Machine-learning estimates for known or invented materials

an ML model of a learned potential run on 72.7SiO2-21.2Al2O3-6.1TiO2 glass (mol%) finished: mass density ρ_m = 2.37 g/cm^3
ML-HSE06, on the structure from r²SCAN run on ordered Ti2Zn0.5Hg1.5Bi3SbO12 (P-1) finished: electronic contribution to the relative permittivity at the HSE06 level = 5.39